## PdLu on amorphous Al2O3
ML-r2SCAN meta-GGA results
remark: a learned potential made the glass; this method failed a lab check
effective work function: 3.59 eV

## largely disordered IrSi–amorphous SiO2 interface
ML-r2SCAN meta-GGA results
remark: a learned potential made the glass; this method failed a lab check
effective work function: 4.40 eV

## crystalline Tc3Mo–amorphous SiO2 interface
ML-r2SCAN meta-GGA results
remark: a learned potential made the glass; this method failed a lab check
effective work function: 4.31 eV

## Pd3Tc–amorphous ZrO2 interface
ML-r2SCAN meta-GGA results
remark: a learned potential made the glass; this method failed a lab check
effective work function: 4.63 eV